According to an ML model of a learned potential, non-crystalline Se0.91As0.05Si0.04 has a density of 3.96 g/cm³.

At the ML model of a learned potential level, non-crystalline Si0.68Al0.28La0.04O1.84 shows a density of 2.49 g/cm³.

According to an ML model of a learned potential, non-crystalline As0.37Sb0.26S0.21Se0.16 has a density of 4.55 g/cm³.

According to an ML model of a learned potential, non-crystalline silicon zirconium scandium oxynitride (Si0.68Zr0.26Sc0.06O1.068N0.601) has a density of 3.44 g/cm³.